# Machine-learning estimates for real and hypothetical materials

[an ML model of a learned potential] amorphous AlGeSeS (atomic ratio Al:Ge:Se:S = 16:27:9:48): mass per unit volume = 3.15 g/cm³